Machine-learning estimates, not calculations

| Compound | Theory | Remark | Separation work [J/m²] |
|---|---|---|---|
| cubic Ta₃Al₂C(110) grown on hexagonal NbAu₂(101̄0) | estimated r2SCAN+rVV10 | - | 4.7 |
| L12 NbIr₃(110) grown on tetragonal BiOF(001) | estimated r2SCAN+rVV10 | this method failed a lab check: work of separation | 1.4 |
| cubic LaNi₂(100) grown on fcc Cu(100) | estimated r2SCAN+rVV10 | - | 3.3 |
| bcc Na(100) grown on MAX-phase V₂GaC(0001) | estimated r2SCAN+rVV10 | - | 1.4 |